Estimates for ideal, clean interfaces

estimated r2SCAN+rVV10 gives P4/mmm TiAl(001) on Pmna PdP2O6(210) (remark: this method failed a lab check: work of separation) a work of separation (WoS) of 4.01 J m⁻².

estimated r2SCAN+rVV10 gives Cr(110) deposited on KBr(001) (remark: this method failed a lab check: a work of adhesion's change between two substrates) an interfacial cleavage energy of 0.33 J m⁻².

estimated r2SCAN+rVV10 gives R3c LiTaO3(11-20) on a P4_2/mnm TiO2(100) substrate a work of separation (WoS) of 2.66 J m⁻².

estimated r2SCAN+rVV10 predicts that Cmcm CaAg(010) on R3m NiS(10-11) has a work of separation (WoS) of 2.45 J m⁻².

estimated r2SCAN+rVV10 predicts that F-43m ErAuSn(110) on Fm-3m LiI(110) has a work of separation (WoS) of 0.74 J m⁻².

estimated r2SCAN+rVV10 gives CuAu(101) on Co-ended CoSi(111) (FeSi structure) (remark: this method has passed no lab check, and failed one on pairs that react) an interfacial cleavage energy of 2.55 J m⁻².

estimated r2SCAN+rVV10 predicts that Ti(0001) on B-ended NbB2(0001) (aluminium diboride structure) (remark: this method has passed no lab check, and failed one on pairs that react) has an interfacial cleavage energy of 7.16 J m⁻².

estimated r2SCAN+rVV10 predicts that Fm-3m Al(111) on Fm-3m Rh2P(111) has a work of separation (WoS) of 3.05 J m⁻².

estimated r2SCAN+rVV10 gives Pm-3m BaMoO3(111) on I41/amd Sn(100) a work of separation (WoS) of 2.2 J m⁻².

estimated r2SCAN+rVV10 predicts that Pm-3m Pd3Sn(110) on Fm-3m Ca(110) has a work of separation (WoS) of 3.32 J m⁻².

estimated r2SCAN+rVV10 predicts that I4/mmm Bi2O2Te(103) on P-3m1 MgBe2N2(0001) has a work of separation (WoS) of 0.71 J m⁻².

estimated r2SCAN+rVV10 predicts that Pm-3m HfIr3(110) on a Fm-3m YB12(100) substrate has a work of separation (WoS) of 4.81 J m⁻².

estimated r2SCAN+rVV10 predicts that Ag(001) deposited on N-terminated MoN(11−20) (remark: this method has passed no lab check, and failed one on pairs that react) has an interfacial cleavage energy of 1.15 J m⁻².

estimated r2SCAN+rVV10 predicts that I4_1/amd TiO2(112) on a Pa-3 FeS2(100) substrate has a work of separation (WoS) of 1.05 J m⁻².

estimated r2SCAN+rVV10 gives Pm-3m ZrRu(100) on Pmc21 AlGaN2(010) [wurtzite (10-10)] (remark: this method failed a lab check: work of separation) a work of separation (WoS) of 3.11 J m⁻².

estimated r2SCAN+rVV10 predicts that I4_1/amd Mo2N(001) on a Fm-3m NaBr(100) substrate (remark: this method failed a lab check: work of separation) has a work of separation (WoS) of 0.61 J m⁻².

estimated r2SCAN+rVV10 gives R-3 CaSnO3(01-12) on a P-4m2 Si3Ge(210) [diamond structure (310)] substrate a work of separation (WoS) of 1.87 J m⁻².

estimated r2SCAN+rVV10 gives Zr(0001) on Nb2C(01−12) (anti-CdI2 structure) (remark: this method has passed no lab check, and failed one on pairs that react) an interfacial cleavage energy of 3.78 J m⁻².

estimated r2SCAN+rVV10 predicts that CuAu(101) on La-ended La2SiO5(010) (X1 oxyorthosilicate structure) (remark: this method failed a lab check: a work of adhesion's change between two substrates) has an interfacial cleavage energy of 0.94 J m⁻².

estimated r2SCAN+rVV10 gives I4_1/amd TaBO4(100) on an I4_1/a CaWO4(101) substrate a work of separation (WoS) of 0.83 J m⁻².

estimated r2SCAN+rVV10 predicts that Fd-3m SrPd2(111) on a Pm-3n Cr3Si(111) substrate has a work of separation (WoS) of 2.64 J m⁻².

estimated r2SCAN+rVV10 predicts that P6_3/mmc Ta4AlC3(0001) on a P6_3/mmc WS2(0001) substrate (remark: this method failed a lab check: work of separation) has a work of separation (WoS) of 1.93 J m⁻².

estimated r2SCAN+rVV10 gives Im-3m Na(110) on P-6m2 WC(10-10) a work of separation (WoS) of 1.74 J m⁻².

estimated r2SCAN+rVV10 gives Fd-3m LaMg2(111) on a Pnma CoB(001) substrate a work of separation (WoS) of 3.8 J m⁻².

estimated r2SCAN+rVV10 predicts that I41/amd Sn(100) on Pnma Nb2C(100) has a work of separation (WoS) of 2.88 J m⁻².

estimated r2SCAN+rVV10 gives P6/mmm MgB2(10-10) on a Fm-3m MgS(100) substrate (remark: this method failed a lab check: work of separation) a work of separation (WoS) of 1.05 J m⁻².

estimated r2SCAN+rVV10 gives P6_3/mmc Ti3SiC2(0001) on a P-3m1 Sm2O2S(0001) substrate (remark: this method failed a lab check: work of separation) a work of separation (WoS) of 2.85 J m⁻².

estimated r2SCAN+rVV10 predicts that Fm-3m CoSi2(111) on a P6_3/mmc Ho(0001) substrate has a work of separation (WoS) of 4.15 J m⁻².

estimated r2SCAN+rVV10 predicts that Y(0001) deposited on PtSi(210) (remark: this method has passed no lab check, and failed one on pairs that react) has an interfacial cleavage energy of 3.44 J m⁻².

estimated r2SCAN+rVV10 predicts that P4/nmm CaHBr(001) on a Fm-3m HfO2(110) substrate has a work of separation (WoS) of 0.33 J m⁻².

estimated r2SCAN+rVV10 predicts that P2_1/m ZrSe3(001) on a R-3c NdAlO3(01-12) substrate has a work of separation (WoS) of 0.62 J m⁻².

estimated r2SCAN+rVV10 gives P63/mmc Hf(0001) on R-3m MgB9N(0001) (remark: this method failed a lab check: work of separation) a work of separation (WoS) of 3.77 J m⁻².